| Crystal | Theory | Mass density [g cm⁻³] |
|---|---|---|
| amorphous lanthanum aluminum tantalum oxide (Al/(La+Al+Ta) = 0.26, Ta/(La+Al+Ta) = 0.04) | an ML model of a learned potential | 5.58 |